{"formula": "Sc5Co4Hf", "sg": "P4/mmm, #123", "xc": "ML-r²SCAN", "slope of ln(magnetic moment) vs. ln(volume)": 2.04}
{"formula": "AgPrO2", "sg": "P21/c, #14", "xc": "ML-r²SCAN", "hydrostatic bulk modulus [GPa]": 100}
{"formula": "Ag2KInF6", "sg": "P-1, #2", "xc": "ML-r2SCAN + SOC", "hole-band spin splitting [meV]": 0.00}
{"formula": "Y3CoP2", "sg": "Ibam, #72", "case": "neutral vacant cobalt site, Co-rich regime", "xc": "ML-r2SCAN+rVV10", "net moment change [Bohr magnetons]": 0.54}
{"formula": "Na5F6", "sg": "C2/m, #12", "xc": "ML-r²SCAN", "Im ε_inter at ħω = 1 eV": 0.75}
{"formula": "Zn2I3Cl", "sg": "Pmm2, #25", "xc": "ML-r2SCAN+rVV10 shifted to the HSE06 gap", "estimated excess of the optical onset over the energy gap [eV]": 0.318}
{"formula": "Ti3Nb3Al4V2C4", "sg": "P3m1, #156", "xc": "ML-r²SCAN", "Im ε_inter at ħω = 2 eV": 16.8}
{"formula": "BaCuGe11", "sg": "C2/m", "xc": "ML-r²SCAN", "Im ε_inter at ħω = 0.5 eV": 24.6}
{"formula": "La3Hf4Sn2As2", "sg": "P63mc, #186", "xc": "ML-r²SCAN", "volume-normalized absorption cross section of a small nanosphere in water (700–1350 nm) [μm²/μm³]": 5.85}
{"formula": "BiCu3(AsO3)4", "sg": "C2, #5", "xc": "ML-r2SCAN+U", "highest longitudinal-optic mode frequency at the Brillouin zone centre [1/cm]": 874}
{"formula": "BiOSe", "sg": "I4/mmm, #139", "xc": "ML-r2SCAN+rVV10 and r2SCAN", "hole Fröhlich coupling constant": 1.49}
{"formula": "Ag3AlCl6", "sg": "C2/m, #12", "xc": "ML-r²SCAN", "stiffness matrix element C44 [GPa]": 7.7}
{"formula": "Ba2Ni4AgZn3", "sg": "P-4m2, #115", "xc": "ML-r²SCAN", "unscreened plasma energy of the conduction electrons [eV]": 3.32}
{"formula": "AlMn2O2", "sg": "I4/mmm, #139", "xc": "ML-PBEsol", "mean atomic volume [A^3/atom]": 10.9}
{"formula": "NiTh6Cl15", "sg": "Im-3m, #229", "xc": "ML-r2SCAN+rVV10", "square root of the mean-square Fermi velocity [×10⁵ m/s]": 1.60}
{"formula": "(I3)(PF6)", "sg": "P-1", "xc": "ML-r²SCAN", "r2SCAN gap without SOC [eV]": 1.62}